Compound, Symmetry, Case, Theory, Remark, Result
Ce2Nb3Si, Fmmm, -, ML-r2SCAN, -, plasma frequency 2.6 eV
La3PtGa3, Imm2, (010) facet, ML-r2SCAN, -, work function 2.5 eV
Mg2Zr7Cu11Te2Ir5, Pmm2, (100) facet, ML-RPBE, -, adsorption energy of C by RPBE 2.4 eV
"Fm-3m Au(111) on Pbam Bi2Al4O9(010), fit 4", -, -, ML-r2SCAN+rVV10 with HSE06 band edges, this method failed a lab check, electron barrier 1.7 eV
Ni(111) on rock salt-type NbC(001), -, -, ML-r2SCAN+rVV10, this method failed a lab check, work of separation 3.3 J/m²
Ca5Sn2As6, P2/m, (001) facet, ML-r2SCAN, -, surface energy 0.6 J/m2
"amorphous Ge–As–Te (13 at.% Ge, 54 at.% As and 33 at.% Te)", -, -, ML-r2SCAN+rVV10, a learned potential made the glass, Young's modulus 24 GPa
CaBi2HfO6, R3, Cr-for-Hf substitution, ML-r2SCAN with HSE06 band edges, further charges may be stable, transition level above valence band (+1/0) 1.4 eV
Hf3W, Pmmm, -, ML-r2SCAN, -, formation energy 0.1 eV/atom
Mg2GaSbN4, Pmn21, Nd-for-Mg substitution, ML-r2SCAN with HSE06 band edges, further charges may be stable; 4f levels left out, transition level above valence band (+1/0) 2.6 eV
2L-Ta2Te, -, -, ML-r2SCAN+rVV10, this method failed a lab check, work of separation 0.52 J/m²
Ag9W2Ge, P4/mmm, -, ML-r2SCAN, -, plasma frequency 4.5 eV
SrCaBN2Cl, R3m, (11-20) facet, ML-r2SCAN, -, surface energy 0.8 J/m2
amorphous Sc0.8Si0.2O0.97N0.42 on GaN, -, -, ML-r2SCAN with hybrid band edges, a learned potential made the glass; this method failed a lab check, electron barrier 1.6 eV
SiO2/Pt3Fe interface, -, -, ML-r2SCAN, a learned potential made the glass; this method failed a lab check, effective work function 5.0 eV
InScZnSe4, P21, -, ML-r2SCAN, -, hole mass 0.7 m_e
La2TbTiO6, Pmc21, "(110) surface, from the bulk band edges", ML-HSE06, 4f levels left out, ionization potential 3.0 eV
Ge(111)/HfAl3 interface, -, -, ML-r2SCAN with HSE06 band edges, this method failed a lab check, electron barrier 0.5 eV
SnBiCuTe3, P21/m, -, ML-HSE06, -, estimated band gap 0.8 eV
β-Ga2O3(100)/ScGa2 interface, -, -, ML-r2SCAN, -, interface energy -1.5 J/m²
"amorphous Ge–Si–Te–S (11 at.% Ge, 16 at.% Si, 22 at.% Te and 51 at.% S)", -, -, ML-r2SCAN+D3, a learned potential made the glass, formation energy -0.3 eV/atom
TaNi3 on Ga2AsP(001), -, -, ML-r2SCAN with HSE06 band edges, this method failed a lab check, electron barrier 1.1 eV
Fd-3m Ti2C(100) on Pca21 ZrO2(110), -, -, ML-r2SCAN+rVV10 with HSE06 band edges, this method failed a lab check, electron barrier 1.3 eV
La8GaAl7O24, Pm-3m, -, ML-r2SCAN, -, hole mass 1.6 m_e
NiTa2O6 (nickel tantalate), C2/c, "v_O migration, ion charge: -2, path: the easiest", ML-HSE06 on a learned potential's paths, -, migration barrier 0.9 eV
Nb6GaI3Br2Cl20, C2, -, ML-r2SCAN, -, estimated band gap 0.9 eV
Ba2VInNiSbO10, I4/m, -, ML-r2SCANh, -, static dielectric constant 19
CeYScIn5Cu3, Pnma, -, ML-r2SCAN, -, estimated band gap 0.0 eV
GaSb(001)/YIn interface, -, -, ML-r2SCAN with HSE06 band edges, this method failed a lab check, electron barrier 0.1 eV
Hf5In2B2Pd5Rh6, P4/mmm, -, ML-r2SCAN, -, bulk modulus 195 GPa
InGaTeSe4, Cc, -, "ML-r2SCAN, quasi-harmonic to first order", -, mean linear thermal expansion at 300 K by r2SCAN 13 10⁻⁶/K
Zn0.4375Mg0.5625S0.5625Se0.4375/ZnS0.1875Se0.8125 grown on GaAs0.25P0.75(110), -, -, ML-HSE06+SOC, this method failed a lab check, hole barrier from the first layer into the second -0.7 eV